Machine-learning estimates, not calculations

Compound  Space group  System  Functional  Result
bixbyite Y2O3  -  Ca_Y-La_Y complex  ML-HSE06  fixed-charge binding energy (q = +1) 0.36 eV
monoclinic ZrO2  P21/c  single Nb atom replacing Zr paired with substitutional Zn on the Zr site at nearest-neighbour distance  surrogate HSE06  complex binding energy, Nb_Zr(0) + Zn_Zr(-2) → Nb_Zr–Zn_Zr(-2) 0.16 eV